Within ML-r2SCAN, Mn3NbFe4P4 (space group No. 63) is found to have an electrical resistivity times electron MFP of 27.2 ×10⁻¹⁶ Ω m².
Within ML-r2SCAN, In8Rb (space group No. 139) is found to have an electrical resistivity times electron MFP of 13.7 ×10⁻¹⁶ Ω m².
Within ML-r2SCAN, LiNiSi (space group No. 62) is found to have an electrical resistivity times electron MFP of 13.4 ×10⁻¹⁶ Ω m².
Within ML-r2SCAN+rVV10, La6RhSe2 (space group P-62m) is found to have an electrical resistivity times electron MFP of 26.8 ×10⁻¹⁶ Ω m².